Estimates, from a fitted model

For each compound: ML-estimated formation energy [eV per atom]; ML-estimated thermal conductivity [W/(m K)]
BaBi = -1.05, 3.83
Nb2 Te5 = -0.45, 4.28
P21/c Na2LiNO3 = -1.30, 1.68
N1 Na1 O1 Si1 = -1.97, 7.2
Ca1 Si7 = -0.14, 15.5
H2 Ta1 = -0.16, 38.7
Al0.92NbCu1.08 = -0.31, 16.7
cubic Be13 Sc1 (Fm-3c) = -0.19, 72
Br4 Cd1 Rb2 = -1.67, 0.68
Mn6 O11 = -1.84, 14.1
Cl2 H4 Mg1 Se2 = -0.76, 1.41
hexagonal Cl3 O12 Tb1 (P6_3/m) = -0.66, 1.92
Ag1 Cl6 Cs2 Er1 = -2.19, 0.470
Ag2Bi2Se3Cl2 = -0.49, 0.378
Al2 Mn1 O9 Zr2 = -3.28, 3.21
Br8 Sc5 = -1.75, 1.47
S3 Sb10 = -0.13, 1.06
Dy1 O3 Rh1 = -2.50, 4.45
Co1 Li2 O2 = -1.77, 4.85
Ge3 O12 Pt3 Yb2 = -1.96, 4.84
TiCu5 = -0.05, 24.3
Cl4 Sn1 = -1.07, 1.25
Br6 Rb3 Sc1 = -2.04, 0.66
I213 Eu1.92Tm0.08O3 = -3.46, 3.41
Ta0.11Hf0.89 = -0.04, 15.1
Br3 F25 Rb1 Y3 = -2.43, 0.91
monoclinic In3 O3 P1 (C2/m) = -1.46, 4.10
As4 Cs9 Ho1 = -0.63, 0.420
F4 Ga1 Li1 = -3.07, 4.91
W13O34 = -2.10, 30.9
P-3m1 Sr2H3Br = -1.11, 2.59
Al12 O19 Sr1 = -3.48, 7.7